{"formula": "Ti2CoPt(211) surface", "sg": "Pmma, orthorhombic", "xc": "ML-r²SCAN", "surface energy [J/m2]": 2.04}
{"formula": "SrThO3", "sg": "Pnma", "case": "at 300 K", "xc": "ML-r²SCAN", "isotopically pure lattice thermal conductivity [W/(m K)]": 2.25}
{"formula": "Li6Hf8Zr4S3", "sg": "P-3m1", "xc": "ML-r²SCAN", "shear modulus [GPa]": 37.7}
{"formula": "amorphous Nb61Si31Cu8 oxide", "xc": "ML-r2SCAN+rVV10", "remark": "a learned potential made the glass", "formation energy [eV/atom]": -2.80}
{"formula": "BaSrIn2Se5", "sg": "P2_1/c, monoclinic", "xc": "ML-r2SCANh", "electronic permittivity": 5.87}
{"formula": "RbCaH2F", "sg": "P4/mmm", "xc": "ML-r²SCAN", "energy of formation [eV/atom]": -1.56}
{"formula": "monolayer ZrSe2 on Rh(100)", "xc": "ML-r2SCAN+rVV10", "unrelaxed work of separation [J/m²]": 1.70}
{"formula": "Mn21Cr3Pt8C8", "sg": "P-6m2, hexagonal", "xc": "ML-r²SCAN", "bulk modulus [GPa]": 156}